Estimates for ideal, clean interfaces

formula	method	remark	interfacial work of separation [J/m^2]
Cmcm NiB (010) deposited on R-3m B13C2 (0001)	estimated r2SCAN+rVV10	-	2.75
Fd-3m MgCu2 (100) deposited on Immm Ti3B4 (001)	estimated r2SCAN+rVV10	-	3.14
Pbcn V2C(010) on Pnma Cs2S(001)	estimated r2SCAN+rVV10	this method failed a lab check: work of separation	1.31
Au (111)/rhombohedral perovskite-structured LaAlO3 (10−14) stack	estimated r2SCAN+rVV10	this method failed a lab check: a work of adhesion's change between two substrates	0.78
P-31c Ti6O (0001) deposited on P6/mmm BaAg5 (0001)	estimated r2SCAN+rVV10	-	3.12
Fm-3m HoS (100) deposited on I4/mmm Ca4P2O (001)	estimated r2SCAN+rVV10	this method failed a lab check: work of separation	0.86
C2/c Ta6S (10-1) deposited on Pm-3m TbZn (110)	estimated r2SCAN+rVV10	-	2.96
P4/mcc TaTe4(110) on I-4 BAsO4(100)	estimated r2SCAN+rVV10	this method failed a lab check: work of separation	0.25
Cmcm YSi(111) on P6/mmm SrPd5(10-10)	estimated r2SCAN+rVV10	-	3.77
P3112 V6C5(0001) on P42/mnm TaO2(100)	estimated r2SCAN+rVV10	-	3.72
Fm-3m ThSe (100) deposited on P6_3/mmc Ti (10-10)	estimated r2SCAN+rVV10	-	2.37
F-43m CuI (100) deposited on Pm-3m ScF3 (110)	estimated r2SCAN+rVV10	-	0.42
R-3c Ga2O3 (01-12) deposited on Pm-3m Sr3BiN (110)	estimated r2SCAN+rVV10	-	1.59
I4/mmm SrGa4 (101) deposited on R-3m Bi2Te3 (0001)	estimated r2SCAN+rVV10	this method failed a lab check: work of separation	0.77
Pm-3m ZrIr3 (100) deposited on R-3m NaTmS2 (10-14)	estimated r2SCAN+rVV10	this method failed a lab check: work of separation	2.41
Fm-3m LaS (100) deposited on Fm-3m Al (111)	estimated r2SCAN+rVV10	-	1.22
Pm-3m VTc (111) deposited on R-3m RbLuSe2 (0001)	estimated r2SCAN+rVV10	this method failed a lab check: work of separation	0.46
I4_1/amd YSi2 (103) deposited on Fm-3m TaN (100)	estimated r2SCAN+rVV10	-	1.76
P63/mmc Pt2Si3(0001) on Fm-3m VH2(111)	estimated r2SCAN+rVV10	-	2.07
P-31m Ta2N (0001) deposited on F-43m GaN (100)	estimated r2SCAN+rVV10	this method failed a lab check: work of separation	5.79
Pm-3m ThTe (111) deposited on P-3m1 Mg3Sb2 (0001)	estimated r2SCAN+rVV10	this method failed a lab check: work of separation	1.47
P63/mmc Mo2GaC(0001) on R-3c Cr2O3(01-12)	estimated r2SCAN+rVV10	this method failed a lab check: work of separation	2.94
R-3m MoB2 (10-11) deposited on P6_3/mmc Mo2GaC (10-12)	estimated r2SCAN+rVV10	-	4.33
P4/mmm CoPt(101) on P63mc InN(0001)A	estimated r2SCAN+rVV10	this method failed a lab check: work of separation	2.68